ML estimates for materials that may not exist (not simulated directly):

[ML-r2SCAN] amorphous As65Al35 oxynitride with 20% N (remark: a learned potential made the glass): formation energy per atom (ΔEf) = -1.97 eV atom⁻¹
[ML-r2SCAN] amorphous Ti0.6Si0.27Sr0.13O1.87 (remark: a learned potential made the glass): formation energy per atom (ΔEf) = -3.02 eV atom⁻¹
[ML-r²SCAN+D3] amorphous As0.28Se0.42S0.3 (remark: a learned potential made the glass): formation energy per atom (ΔEf) = 0.01 eV atom⁻¹
[ML-r2SCAN] amorphous Si94Ti6 oxynitride with 23% N (remark: a learned potential made the glass): formation energy per atom (ΔEf) = -2.41 eV atom⁻¹
[ML-r²SCAN+D3] amorphous As44Ge5Si3S48 (remark: a learned potential made the glass): formation energy per atom (ΔEf) = -0.10 eV atom⁻¹
[ML-r2SCAN] amorphous Si0.67La0.17Sr0.1Ti0.06O1.815 (remark: a learned potential made the glass): formation energy per atom (ΔEf) = -3.13 eV atom⁻¹
[ML-r²SCAN+D3] amorphous Ge0.16Sb0.38Te0.09Se0.37 (remark: a learned potential made the glass): formation energy per atom (ΔEf) = -0.07 eV atom⁻¹
[ML-r²SCAN+D3] amorphous Ga0.15Ge0.05As0.4Se0.15S0.25 (remark: a learned potential made the glass): formation energy per atom (ΔEf) = -0.21 eV atom⁻¹
[ML-r²SCAN+D3] amorphous Ge0.33Si0.48As0.19 (remark: a learned potential made the glass): formation energy per atom (ΔEf) = -0.28 eV atom⁻¹
[ML-r²SCAN+D3] amorphous Sb0.24Te0.31Se0.45 (remark: a learned potential made the glass): formation energy per atom (ΔEf) = -0.05 eV atom⁻¹
[ML-r2SCAN] amorphous Se74Sr26 oxide (remark: a learned potential made the glass): formation energy per atom (ΔEf) = -1.85 eV atom⁻¹
[ML-r²SCAN+D3] amorphous Ge0.1As0.3Te0.17Se0.43 (remark: a learned potential made the glass): formation energy per atom (ΔEf) = -0.02 eV atom⁻¹
[ML-r²SCAN+D3] amorphous As46Ga6Sb1Se47 (remark: a learned potential made the glass): formation energy per atom (ΔEf) = -0.07 eV atom⁻¹
[ML-r2SCAN] amorphous Sr44As36Al20 oxide (remark: a learned potential made the glass): formation energy per atom (ΔEf) = -2.78 eV atom⁻¹
[ML-r2SCAN] amorphous Al65Se35 oxide (remark: a learned potential made the glass): formation energy per atom (ΔEf) = -2.54 eV atom⁻¹
[ML-r2SCAN] amorphous Sb oxynitride with 12% N (remark: a learned potential made the glass): formation energy per atom (ΔEf) = -1.50 eV atom⁻¹
[ML-r²SCAN+D3] amorphous Ga20As4Se76 (remark: a learned potential made the glass): formation energy per atom (ΔEf) = -0.23 eV atom⁻¹
[ML-r2SCAN] amorphous Sc0.53Si0.38Al0.09O1.69 (remark: a learned potential made the glass): formation energy per atom (ΔEf) = -3.32 eV atom⁻¹
[ML-r2SCAN] amorphous Al74Si26 oxynitride with 40% N (remark: a learned potential made the glass): formation energy per atom (ΔEf) = -2.26 eV atom⁻¹
[ML-r²SCAN+D3] amorphous Ge0.22Sb0.12Se0.66 (remark: a learned potential made the glass): formation energy per atom (ΔEf) = -0.18 eV atom⁻¹
[ML-r2SCAN] amorphous Si50Ta36Y7Ti7 oxynitride with 28% N (remark: a learned potential made the glass): formation energy per atom (ΔEf) = -2.39 eV atom⁻¹
[ML-r2SCAN] amorphous Si42Al37Ta11Ti10 oxynitride with 20% N (remark: a learned potential made the glass): formation energy per atom (ΔEf) = -2.58 eV atom⁻¹
[ML-r²SCAN+D3] amorphous Ga0.16Ge0.19Si0.12Se0.06S0.47 (remark: a learned potential made the glass): formation energy per atom (ΔEf) = -0.41 eV atom⁻¹
[ML-r2SCAN] amorphous Sb86Sc14 oxide (remark: a learned potential made the glass): formation energy per atom (ΔEf) = -1.97 eV atom⁻¹
[ML-r2SCAN] amorphous YGeLaOxNy (Y:Ge:La = 48:34:18, O:N = 78:22) (remark: a learned potential made the glass): formation energy per atom (ΔEf) = -2.73 eV atom⁻¹
[ML-r²SCAN+D3] amorphous Ga0.07Si0.07Te0.54S0.32 (remark: a learned potential made the glass): formation energy per atom (ΔEf) = -0.17 eV atom⁻¹
[ML-r2SCAN] amorphous Si0.45Mg0.25La0.2Ta0.1O1.7 (remark: a learned potential made the glass): formation energy per atom (ΔEf) = -3.12 eV atom⁻¹
[ML-r2SCAN] amorphous Sr50S33Ta17 oxynitride with 6% N (remark: a learned potential made the glass): formation energy per atom (ΔEf) = -2.81 eV atom⁻¹
[ML-r2SCAN] amorphous Sc0.47Al0.39Ta0.08Si0.06O1.61 (remark: a learned potential made the glass): formation energy per atom (ΔEf) = -3.33 eV atom⁻¹
[ML-r²SCAN+D3] amorphous Ga0.05Ge0.26Sb0.41S0.28 (remark: a learned potential made the glass): formation energy per atom (ΔEf) = -0.09 eV atom⁻¹
[ML-r²SCAN+D3] amorphous Ge0.18Sb0.19Te0.55S0.08 (remark: a learned potential made the glass): formation energy per atom (ΔEf) = 0.00 eV atom⁻¹
[ML-r2SCAN] amorphous SiYOxNy (Si:Y = 92:8, O:N = 60:40) (remark: a learned potential made the glass): formation energy per atom (ΔEf) = -2.13 eV atom⁻¹